Machine-learning estimates, not calculations

[ML-r2SCAN+rVV10] Tl(0001) bonded to YOF(0001) (remark: this method failed a lab check: a work of adhesion's change between two substrates): ideal work of separation = 0.4 J m-2
[ML-r2SCAN+rVV10] PtIn2(110)/WSi2(001) interface: ideal work of separation = 2.3 J m-2